Al7BN8 (#8), C_B defect, in the growth that favours it most by ML-r2SCAN with HSE06 band edges (remark: further charges may be stable) → formation energy with Fermi level in mid gap 3.15 eV
CuZn(110) on yttrium disilicate (110) by ML-r2SCAN+rVV10 (remark: this method failed a lab check) → work of separation 0.80 J/m²
Gd3Si5/Ga2AsSb(110) stack by ML-r2SCAN → interface energy -0.02 J/m²
Se34H20N2O8 (#2) by ML-r2SCAN+rVV10 → hole mass 4.5 m_e
tantalum(110)–1L-Bi2Se3 interface by ML-r2SCAN+rVV10 → unrelaxed work of separation 5.49 J/m²
Bi3Pt/amorphous silica stack by ML-r2SCAN (remark: a learned potential made the glass) → unrelaxed work of separation 0.04 J/m²
NaS2Ir (#63) by ML-r2SCAN → bulk modulus 66 GPa
IrSi (#62), (102)-oriented surface by ML-PBEsol → work function 4.90 eV